Estimates, from a fitted model

Columns: ML-estimated C11 [GPa]; ML-estimated rigidity [GPa]; ML-estimated melting point [K]; ML-estimated formation enthalpy [eV/atom]; ML-estimated θ_D [K]
ordered Ba2TiCo2Se4.5S1.5: 84 26 1400 -1.36 237
Ia-3d Mn3Al2Sn3O12: 268 76 1871 -2.37 518
beryllium arsenide: 159 55 1766 -0.28 495
Al-Co-Cu-W compound Al0.8Co5.056Cu1.264W0.88 (Pm-3m): 282 90 1425 -0.10 445
HoCu2.07Ga9.93: 133 42 813 -0.26 302
terbium copper ruthenium boride (Tb3Cu10Ru3B2): 213 57 1330 -0.24 304
Pm-3m Al0.98Pt3.02: 344 90 1842 -0.71 293
Fe-Hf-Ti compound Fe2Hf0.8Ti0.2: 244 80 1888 -0.28 391